Output of a DFT surrogate for possibly hypothetical materials

With ML-r²SCAN+U, we obtain for Co2SnO4 (Imma) (at 300 K) a lattice thermal conductivity κ_pure of isotopically pure material of 19 W/(m·K).
With an ML model of a learned potential, we obtain for AlGeSe glass (atomic ratio Al:Ge:Se = 18:30:52) a mass density ρm of 4.3 g/cm^3.
Calculations on YBr2 (P21/c) with ML-r²SCAN+rVV10 (remark: without LO-TO splitting) yield a maximum zone-center phonon frequency (no LO-TO splitting) of 212 1/cm.
With ML-r²SCAN+U, we obtain for GaGeO₃ (#162) a bulk modulus of 141 GPa.
With ML-DFT-r2SCAN, we obtain for YNaO2 (P63/mmc) a conduction-band effective mass of 0.5 m₀.
With ML-DFT-r2SCAN, we obtain for Th2BSeN3 (P-3m1) a ΔHf of -1.8 eV per atom.
With ML-DFT-r2SCAN, we obtain for the (011) surface of KCuGeSe3 (Fddd) a VBM depth below vacuum of 4.4 eV.
With ML-DFT-r2SCAN, we obtain for ordered CdTe₀.₂₅Se₀.₇₅ (#25) (remark: without LO-TO splitting) a maximum zone-center phonon frequency (no LO-TO splitting) of 185 1/cm.
Calculations on Si–Mg–O–N glass (33.7 at.% Si, 1.8 at.% Mg, 55.5 at.% O and 9 at.% N) with an ML model of a learned potential yield a mass density ρm of 2.4 g/cm^3.
With ML-DD-RSH-CAM, we obtain for an antimony vacancy (V_{Sb}) in gallium(III) antimonide (#216) (remark: further charges may be stable) a (+1/0) charge transition level above the VBM of 0.5 eV.
Calculations on F-43m AlAs(110) on P3121 Te(10-10) with ML-r²SCAN+rVV10 with HSE06 band edges yield a hole barrier from the film into the substrate of -0.9 eV.
With ML-DFT-r2SCAN, we obtain for GaB₃S₆ (#5) (temperature: 300) a mean κ_lat at 300 K with no phonon–isotope scattering (r2SCAN phonon BTE) of 10 W/(m·K).
Calculations on Ag₄PtBr₂F₄ (#143) with ML-r²SCAN+rVV10 yield a hole effective mass of 2.7 m₀.
With ML-DFT-r2SCAN, we obtain for SnNb₃S₆ (#182) a bulk modulus of 66 GPa.
With ML-DFT-r2SCAN, we obtain for Ca₆Mg₄MnCu₁₄Pd₂ (#12) a ΔHf of -0.2 eV per atom.
Calculations on LiMn₃Zn (#11) with ML-DFT-r2SCAN yield a Drude plasma frequency of 2.5 eV.
With ML-r²SCAN+rVV10, we obtain for monolayer GaSe on Ca2N an ideal work of separation (unrelaxed) of 1.5 J/m2.
Calculations on crystalline Al on amorphous ZrO2 with 7 O/nm² between them with ML-DFT-r2SCAN (remark: a learned potential made the glass) yield a work of separation W_sep without relaxation of 3.6 J/m2.
Calculations on a titanium vacancy (V_{Ti}) in CaTi₄Sn₂GeO₁₂ (#43) with ML-DFT-HSE06 (remark: further charges may be stable) yield a (+1/0) charge transition level above the VBM of 0.3 eV.
With ML-DFT-r2SCAN, we obtain for Li₅Al₅Cu₃Ni₂Ru₅ (#174) a shear modulus of elasticity of 61 GPa.
Calculations on the AlₓGa₁₋ₓN (x = 0.1875)/InₓAl₁₋ₓN (x = 0.1875) heterojunction, strained to Al₀.₆₈₇₅Ga₀.₃₁₂₅N (0001) with ML-HSE06 + spin-orbit coupling (remark: this method failed a lab check) yield a hole barrier from the first layer into the second layer of 0.1 eV.
With ML-r²SCAN with HSE06's shift, we obtain for Ta₂₅.₆Ge₃.₅O₇₀.₉ glass (remark: a learned potential made the glass; this method failed a lab check) a predicted E_Tauc of 4.7 eV.
Calculations on the (11-20) surface of Ta2Ru4ZnSi (R-3m) with ML-DFT-r2SCAN yield a vacuum work function of 4.6 eV.
Calculations on KYCd₂Te₄ (#164) with ML-G0W0 with spin-orbit coupling yield a predicted band-gap energy of 2.2 eV.
Calculations on HfPt on amorphous ZrO2 with ML-DFT-r2SCAN (remark: a learned potential made the glass; this method failed a lab check) yield an eWF of 3.8 eV.
Calculations on Li₂PaUO₆ (#148) with ML-DFT-r2SCAN yield a conduction-band effective mass of 5 m₀.
Calculations on the Al₀.₅Ga₀.₅As₀.₆₂₅P₀.₃₇₅/AlAs₁₋ₓPₓ (x = 0.4375) heterojunction, strained to In₀.₂₅Al₀.₇₅As (001) with ML-HSE06 + spin-orbit coupling (remark: this method failed a lab check) yield an electron barrier from the first layer into the second layer of -0.2 eV.
With ML-r²SCAN+rVV10 with HSE06 band edges, we obtain for Ag on Fe's site in MgFeBr2Cl2 (P-1) (in the growth that favours it most) (remark: further charges may be stable) a formation energy (EF = Eg/2) of 0.6 eV.
Calculations on Ta–Y–O–N glass (19 at.% Ta, 16.2 at.% Y, 50.5 at.% O and 14.2 at.% N) with ML-r²SCAN+rVV10 (remark: a learned potential made the glass) yield a per-atom formation energy of -3.0 eV per atom.
Calculations on ScGa3 (Pm-3m) with ML-DFT-r2SCAN yield a resistivity ρ at 300 K of 12 μΩ cm.
With ML-DFT-r2SCAN, we obtain for Mn₃Zn(0001) (#194) a surface energy of 1.5 J/m2.
With ML-DFT-r2SCAN, we obtain for LiRh₂Pt (#123) a shear modulus of elasticity of 93 GPa.